Estimated by a model fitted to DFT

## HfO2 in Pca21, La on Hf's site next to interstitial Co
ML-estimated HSE06 results
remark: shallow levels aren't counted
(2+/1+) charge transition level above the VBM: 1.77 eV

## gallium nitride, gallium vacancy neighboring a sodium dopant on a gallium site
ML-estimated HSE06 results
binding energy of the complex for $\mathrm{Na_{Ga}}$[2-] + $\mathrm{V_{Ga}}$[2-] → ($\mathrm{Na_{Ga}}$–$\mathrm{V_{Ga}}$)[4-] (positive if bound): -1.11 eV

## 4H-silicon carbide, oxygen interstitial neighboring the manganese interstitial
ML-estimated HSE06 results
binding energy of the complex for $\mathrm{Mn_{i}}$[0] + $\mathrm{O_{i}}$[0] → ($\mathrm{Mn_{i}}$–$\mathrm{O_{i}}$)[0] (positive if bound): 1.44 eV